Predictions of a model fitted to DFT for materials that may not exist:

Compound; Space group; Theory; Hole density of states mass [m_e]
Sr3H5Cl; Cmcm, no. 63; ML-r2SCAN; 0.9
Tl7GaSn3F24; P-3m1; ML-r2SCAN; 10
PaCu2RbS4; C2/m, no. 12; ML-r2SCAN; 2.7
CuTeSCl; P21/c, no. 14; ML-r2SCAN+rVV10; 5
ErOI; P4/nmm, no. 129; ML-r2SCAN+rVV10; 3.3
NiZnBaF7; P21/c, no. 14; ML-r2SCAN+U; 8
In8Ca2Sr6Te15S5; Cc, no. 9; ML-r2SCAN; 1.6
Sr5Ge2P6; Pbam; ML-r2SCAN; 1.3
Gd4Ba3O9; R3, no. 146; ML-r2SCAN; 7
C12H24MgO2; P-1, no. 2; ML-r2SCAN+rVV10; 9
PH4InCl4; I41/a, no. 88; ML-r2SCAN+rVV10; 13
YRaH5; Pna21, no. 33; ML-r2SCAN; 1.6
ZrAg2Rb2Te4; C222, no. 21; ML-r2SCAN+rVV10; 0.9
CeB4O8Na2Cl; C2/c, no. 15; ML-r2SCAN+U; 27
C24H37AuBr4O10; P-1, no. 2; ML-r2SCAN+rVV10; 9
Ag3NaO2; Ibam, no. 72; ML-r2SCAN; 1.3
SnInICl2; P1, no. 1; ML-r2SCAN+rVV10; 1.4
NbAg2I4O14; C2/c, no. 15; ML-r2SCAN; 8
Na2SbF5 (sodium pentafluoroantimonate(III)); P212121, no. 19; ML-r2SCAN; 11
CdRb2H4; Pnma, no. 62; ML-r2SCAN; 5
ScLa3Tl4S8; R-3m, no. 166; ML-r2SCAN+rVV10; 0.39
CeHf4O8H2Cl; Cc, no. 9; ML-r2SCAN+U; 21
C6H7BrINO4; P-1, no. 2; ML-r2SCAN+rVV10; 8
MgAg2O2; Ibam, no. 72; ML-r2SCAN; 1.6
CaP5; P21; ML-r2SCAN; 2.1
NaAsF6; R-3; ML-r2SCAN; 39
SnNa2TeO6; Pnn2, no. 34; ML-r2SCAN; 8
PtCuF6; P-1, no. 2; ML-r2SCAN; 8
Nd2Se3 (neodymium(III) selenide); C2/c, no. 15; ML-r2SCAN+rVV10; 1.0
CsHgO; I4/mmm; ML-r2SCAN+rVV10; 3.2
C19H15NO2Se; P-1, no. 2; ML-r2SCAN+rVV10; 8
TlAl3K4F16; I213, no. 199; ML-r2SCAN; 29